Predictions of a model fitted to DFT for materials that may not exist

crystal & theory & remark & predicted Tauc gap [eV] \\
\hline
amorphous Si83B17 oxynitride with 23% N & ML-r2SCAN with HSE06's shift & a learned potential made the glass; this method failed a lab check & 5.68 \\
glassy Al/B-doped SiO2 (12 cation % Al and 8 cation % B) & ML-r2SCAN with HSE06's shift & a learned potential made the glass; this method failed a lab check & 7.46 \\
glassy Ta-Ca-La-Hf-O (cation ratio Ta:Ca:La:Hf = 44:21:19:16) & ML-r2SCAN with HSE06's shift & a learned potential made the glass; this method failed a lab check & 5.07 \\
glassy tin-silicon-arsenic-tellurium (11 at.% Sn, 30 at.% Si, 19 at.% As and 40 at.% Te) & ML-r2SCAN with HSE06's shift & a learned potential made the glass; this method failed a lab check & 0.78 \\
glassy tin-germanium-antimony-selenium (9 at.% Sn, 6 at.% Ge, 8 at.% Sb and 77 at.% Se) & ML-r2SCAN with HSE06's shift & a learned potential made the glass; this method failed a lab check & 1.32 \\
glassy Sn-In-Ba-O (cation ratio Sn:In:Ba = 69:23:8) & ML-r2SCAN with HSE06's shift & a learned potential made the glass; this method failed a lab check & 2.31 \\
glassy Zn-Zr-Ti-Si-O (cation ratio Zn:Zr:Ti:Si = 71:11:11:7) & ML-r2SCAN with HSE06's shift & a learned potential made the glass; this method failed a lab check & 3.57 \\
glassy (Hf0.83Sn0.17)O2 & ML-r2SCAN with HSE06's shift & a learned potential made the glass; this method failed a lab check & 4.67 \\
amorphous Hf53Y32Ti15 oxide & ML-r2SCAN with HSE06's shift & a learned potential made the glass; this method failed a lab check & 4.44 \\
amorphous La65B28Al7 oxynitride with 56% N & ML-r2SCAN with HSE06's shift & a learned potential made the glass; this method failed a lab check & 3.13 \\
glassy Si21.4Hf14.3O50.2N14.1 & ML-r2SCAN with HSE06's shift & a learned potential made the glass; this method failed a lab check & 4.62 \\
glassy Ba-Al-Si-O (cation ratio Ba:Al:Si = 42:39:19) & ML-r2SCAN with HSE06's shift & a learned potential made the glass; this method failed a lab check & 5.39 \\
glassy P-Ca-Sr-O (cation ratio P:Ca:Sr = 49:28:23) & ML-r2SCAN with HSE06's shift & a learned potential made the glass; this method failed a lab check & 6.72 \\
glassy tin-germanium-sulfur (14 at.% Sn, 29 at.% Ge and 57 at.% S) & ML-r2SCAN with HSE06's shift & a learned potential made the glass; this method failed a lab check & 1.59 \\
glassy Hf-Mg-Zr-O (cation ratio Hf:Mg:Zr = 41:36:23) & ML-r2SCAN with HSE06's shift & a learned potential made the glass; this method failed a lab check & 5.44 \\
glassy Hf23.6La17.1O32.7N26.7 & ML-r2SCAN with HSE06's shift & a learned potential made the glass; this method failed a lab check & 3.22 \\
amorphous Sb23Se44Te14S19 & ML-r2SCAN with HSE06's shift & a learned potential made the glass; this method failed a lab check & 1.07 \\
glassy Hf-Zr-Ta-O (cation ratio Hf:Zr:Ta = 38:33:29) & ML-r2SCAN with HSE06's shift & a learned potential made the glass; this method failed a lab check & 4.90 \\
glassy germanium-silicon-tellurium (7 at.% Ge, 53 at.% Si and 40 at.% Te) & ML-r2SCAN with HSE06's shift & a learned potential made the glass; this method failed a lab check & 0.97 \\
glassy (Hf0.81Zr0.13Si0.06)O2 & ML-r2SCAN with HSE06's shift & a learned potential made the glass; this method failed a lab check & 5.41 \\
glassy indium-arsenic-tellurium (19 at.% In, 42 at.% As and 39 at.% Te) & ML-r2SCAN with HSE06's shift & a learned potential made the glass; this method failed a lab check & 0.71 \\
glassy B-Ga-Ta-O (cation ratio B:Ga:Ta = 50:30:20) & ML-r2SCAN with HSE06's shift & a learned potential made the glass; this method failed a lab check & 5.27 \\
glassy Si32.8Al2.9O53.4N10.9 & ML-r2SCAN with HSE06's shift & a learned potential made the glass; this method failed a lab check & 6.07 \\
glassy Si33.6Y4.4Zr2O24.6N35.4 & ML-r2SCAN with HSE06's shift & a learned potential made the glass; this method failed a lab check & 3.99 \\